Properties predicted by machine learning for known or invented materials (not first-principles results)

When the (0 4 1) surface plane of ScBi3 [Cmcm] is calculated with ML-DFT-r2SCAN, the surface energy is 0.36 J/m2.

When the (100) surface of NaIrSi [P4/nmm] is calculated with ML-r²SCAN+rVV10, the surface energy is 1.28 J/m2.